Machine-learning estimates, not calculations

Q: What does ML-predicted r2SCAN+rVV10 give for the hexagonal Ti(101̄1)/trigonal La₂O₂S(0001) interface (remark: this method failed a lab check: work of separation)?
A: The ideal work of separation is 2 J/m^2.

Task: estimate the ML-predicted r2SCAN+rVV10 result for the cubic HoTl(111)/L12 ScRh₃(111) interface.
Answer: ideal work of separation 3.4 J/m^2